Neural-network predictions for known or invented materials:

At the ML-HSE level, rhombohedral B6 O12 W1(01-12) surface (R-3, No. 148) (from the bulk band edges) shows an ionization potential of 9.4 eV. At the ML-r²SCAN level, rhombohedral Nb3 O15 P1 V2(10-17) surface (R32, No. 155) (from the bulk band edges) shows an ionization potential of 9.0 eV. According to ML-r²SCAN+rVV10, the (120) surface of NiPt3S4 (P42/m) (from the bulk band edges) has an ionization potential of 5.6 eV. At the ML-HSE level, monoclinic Fe3 O13 P3 Ra1(20-1) surface (P2_1/m, No. 11) (from the bulk band edges) shows an ionization potential of 8.2 eV. At the ML-r²SCAN level, orthorhombic C1 O5 Zn3(121) surface (Pbam, No. 55) (from the bulk band edges) shows an ionization potential of 6.5 eV. At the ML-HSE level, monoclinic Al1 Ge1 Mg1 O6 Y1(102) surface (P2_1/c, No. 14) (from the bulk band edges) shows an ionization potential of 8.2 eV. According to ML-HSE, triclinic La2 Mg1 O10 Si3(100) surface (P-1, No. 2) (from the bulk band edges) has an ionization potential of 7.9 eV. According to ML-HSE, monoclinic B3 O6 Sc1(111) surface (C2/c, No. 15) (from the bulk band edges) has an ionization potential of 8.5 eV. According to ML-HSE, monoclinic Ni2 O5 W1(100) surface (C2/c, No. 15) (from the bulk band edges) has an ionization potential of 6.9 eV. At the ML-HSE level, rhombohedral Cr2 O12 Se3(10-11) surface (R-3, No. 148) (from the bulk band edges) shows an ionization potential of 9.2 eV. At the ML-r²SCAN level, monoclinic Ba1 Ca4 O5(31-2) surface (C2/m, No. 12) (from the bulk band edges) shows an ionization potential of 3.9 eV. At the ML-r²SCAN level, trigonal Ca1 O6 Sb2(0001) surface (P-31m, No. 162) (from the bulk band edges) shows an ionization potential of 5.9 eV. At the ML-HSE level, trigonal Ca1 F6 Ni2(10-12) surface (P-31m, No. 162) (from the bulk band edges) shows an ionization potential of 8.8 eV. At the ML-r²SCAN+rVV10 level, the (101) surface of Cd2Ti2P2S11 (Cm) (from the bulk band edges) shows an ionization potential of 6.2 eV. At the ML-r²SCAN+U level, tetragonal Gd4 O7 Se3 Si2(112) surface (I4_1/amd, No. 141) (from the bulk band edges) shows an ionization potential of 5.3 eV. At the ML-r²SCAN+rVV10 level, the (011) surface of Rb2LiGaBi2 (Ibam) (from the bulk band edges) shows an ionization potential of 3.3 eV. According to ML-r²SCAN+U, orthorhombic O3 V2(111) surface (Iba2, No. 45) (from the bulk band edges) has an ionization potential of 4.7 eV. At the ML-HSE level, monoclinic Al1 Se3 Y1(010) surface (P2_1/c, No. 14) (from the bulk band edges) shows an ionization potential of 6.4 eV. According to ML-HSE, monoclinic Na2Si3O7·H2O(111) surface (P2_1/c, No. 14) (from the bulk band edges) has an ionization potential of 7.9 eV. At the ML-HSE level, the (20-1) surface of NaMn(SeO4)2 (C2/m) (from the bulk band edges) shows an ionization potential of 9.1 eV. At the ML-HSE level, tetragonal Cd1 Te2 Zn1(100) surface (P-4m2, No. 115) (from the bulk band edges) shows an ionization potential of 5.6 eV. According to ML-r²SCAN, orthorhombic Cr1 Li1 O6 Sb1(010) surface (Pbcn, No. 60) (from the bulk band edges) has an ionization potential of 8.4 eV. According to ML-r²SCAN, rhombohedral La2 Mg1 O6 Sn1(11-20) surface (R-3, No. 148) (from the bulk band edges) has an ionization potential of 6.5 eV. According to ML-r²SCAN+rVV10, the (100) surface plane of coloradoite (HgTe) (from the bulk band edges) has an ionization potential of 5.0 eV.